We used a machine-learned model to estimate what the named method would give for every value below; these are not calculations or measurements. Some random noise has been added.

Using ML-HSE, we find that the binding energy (energy released when two neutral defects form a neutral pair) for O on the Mo sublattice next to S substituting for Mo in ML MoTe2 is about 1.0 eV.
Our ML-HSE estimate of the neutral-pair binding energy (positive when the pair is more stable than its separate neutral parts) for the Pd adatom adjacent to the Pd adatom in ML WSe2 is 1.4 eV.
Based on ML-HSE, the binding energy (positive if they attract) (between neutral defects) for Al_i–V_N in sinoite (Si2N2O) is estimated at about 3.1 eV.
This section concerns As on O's site next to interstitial Li in anatase TiO2 (I41/amd), whose binding energy (positive if they attract) (between neutral defects) in ML-HSE is 1.7 eV.
For reference, the ML-HSE binding energy for neutral defects (positive means attraction) for Te on P's site next to interstitial S in zinc-blende GaP (F-43m) is about 1.2 eV.
Method: ML-HSE; property: pair binding energy for neutral pair from neutral constituents (positive if bound); structure: the complex formed by a bromine substitutional on oxygen and a manganese substitutional on lanthanum in hexagonal La2O3 (P-3m1, no. 164); value: 1.2 eV.
